Estimated by a model fitted to DFT

## 3C-SiC, extra, interstitial H atom next to a K interstitial
ML-estimated HSE06 results
binding energy (positive if they attract) (between neutral defects): 1.85 eV

## monoclinic HfO2, As on O's site next to Ti on Hf's site
ML-HSE06 results
binding energy at E_F = mid-gap: 0.8 eV

## alpha-quartz SiO2 in P3221, nearest-neighbor pair of K substituting for Si and Al at a Si site
ML-predicted HSE06 results
binding energy (positive if they attract) (Al_Si(-1) + K_Si(-1) → Al_Si–K_Si(-2)): 0.39 eV

## diamond cubic Si in Fd-3m, Ag_Si substitutional defect immediately neighbouring an extra Li atom between lattice sites
estimated HSE06 results
binding energy for Ag_Si(0) + Li_i(+1) → Ag_Si–Li_i(+1): 0.42 eV